Learned estimates of DFT results.

O9 Sn1 V3 in Cc, #9 | ML-r2SCAN+U | widest phonon gap 158 cm-1
La2 Ni3 Se2 in R-3m, #166 | ML-r²SCAN | magnon bandwidth 116 meV
TaB2(10-11) [P6/mmm] deposited on La2O2S(0001) [P-3m1] | ML-r2SCAN+rVV10 | shortest distance across 1.73 Å
Hf2ZnGe2O7 in C2/c | ML-r2SCAN + SOC | conduction spin splitting 0.0 meV